Surrogate-model predictions

Ca on Al's site next to interstitial Li in θ-Al2O3 [C2/m] was studied in ML-hybrid DFT (HSE06) (remark: shallow levels aren't counted), where its ε(0/+1) − E_v equals 0.46 eV.